ML-r2SCAN+rVV10 with HSE06 band edges predicts that Nd incorporated on the Cd sublattice in tetragonal ordered Mg0.4Cd0.2Zn0.4Te in #119 (in the growth that favours it most) (remark: further charges may be stable) has a ΔH_f (E_F = E_VBM + E_g/2) of 1.44 eV.

ML-r2SCAN with HSE06 band edges predicts that Fe incorporated on the Si sublattice in hexagonal silicon carbide (SiC) in #186 (in the growth that favours it most) (remark: further charges may be stable) has a ΔH_f (E_F = E_VBM + E_g/2) of 3.29 eV.

an ML model of the study of a defect (r2SCAN+rVV10, against HSE06's band edges, with one trapped carrier's self-interaction removed) gives C incorporated on the P sublattice in orthorhombic PbP2N4 in #35 (remark: further charges may be stable) an E_form (mid-gap Fermi level, growth conditions favoring the defect) of 2.83 eV.

ML-r2SCAN with HSE06 band edges gives Cd incorporated on the Ag sublattice in rhombohedral AgYSe2 in #166 (in the growth that favours it most) (remark: further charges may be stable) a ΔH_f (E_F = E_VBM + E_g/2) of 0.77 eV.